Task: estimate the ML-RPBE result for Cu₂NbSiTe₂S₂(100) surface (C2).
Answer: DFT-RPBE adsorption energy E_ads of H 0.46 eV

Task: estimate the ML-r2SCAN result for thulium platinum gallium silicide (Tm₂Pt₃Ga₄Si) (P4̄m2).
Answer: plasma frequency ωp 4.88 eV

Q: What does ML-r2SCAN give for Ti₆TlAu₄ intermetallic (Imma)?
A: The estimated energy band gap is 0.00 eV.

Q: What does ML-r2SCAN give for hafnium thorium zirconium nitride (HfThZr₄N₈) (Amm2)?
A: The estimated energy band gap is 0.46 eV.

Q: What does ML-r2SCAN give for the (Zn_Br + Br_Zn) defect complex in zinc bromide (ZnBr) (P4/mmm) (charge: 0)?
A: The site-exchange energy for two neighboring atoms is 2.74 eV.

Task: estimate the ML-r2SCAN result for ordered In₀.₅Ga₁₂.₅N₂ (R3̄m).
Answer: direction-averaged coefficient of linear thermal expansion (CLTE) at room temperature 15.0 ppm/K

Q: What does ML-HSE06 give for MgZn2As2 (P-3m1)?
A: The ε∞ is 11.8.

Task: estimate the ML-r2SCAN+rVV10 result for Al₀.₃₇B₀.₃₁Si₀.₃₂O₁.₆₆ glass (remark: a learned potential made the glass).
Answer: elastic modulus (E) 66 GPa